- ReRhSi3 (Pbcn): ML-r2SCAN meta-GGA ε∞ (r2SCAN) 20
- Ti2RuPtBi2 (P2_1/c): ML-r2SCAN meta-GGA low-frequency dielectric constant 35